Machine-learning estimates, not calculations

alpha-aluminum(III) oxide, complex of yttrium replacing aluminum and iron replacing aluminum by ML-estimated HSE06 (remark: shallow levels aren't counted) -> transition level ε(−/2−) measured from the VBM 7.35 eV
β-trisilicon tetranitride, complex of hydrogen in an interstitial position and indium replacing silicon by ML-estimated HSE06 (remark: shallow levels aren't counted) -> transition level ε(0/2−) measured from the VBM 4 eV
bixbyite diindium trioxide (space group No. 206), complex of iron replacing indium and beryllium replacing indium by ML-HSE06 (remark: shallow levels aren't counted) -> transition level ε(0/−) measured from the VBM 1.4 eV
m-hafnium(IV) oxide, complex of the hafnium vacancy and lanthanum replacing hafnium by ML-predicted HSE06 (remark: shallow levels aren't counted) -> transition level ε(−/3−) measured from the VBM 2.14 eV
monoclinic zirconium(IV) oxide (space group No. 14), complex of niobium replacing zirconium and copper replacing zirconium by ML-predicted HSE06 (remark: shallow levels aren't counted) -> transition level ε(3−/4−) measured from the VBM 5.02 eV
zinc-blende indium monophosphide, complex of titanium replacing indium and hafnium replacing indium by estimated HSE06 (remark: shallow levels aren't counted) -> transition level ε(2+/+) measured from the VBM 0.74 eV
wurtzite GaN (space group P63mc), Ag on Ga's site next to Na on Ga's site by ML-HSE06 (remark: shallow levels aren't counted) -> transition level ε(+/0) measured from the VBM 0.02 eV
gallium(III) antimonide-I, complex of silicon replacing antimony and copper replacing gallium by estimated HSE06 (remark: shallow levels aren't counted) -> transition level ε(0/−) measured from the VBM 0.02 eV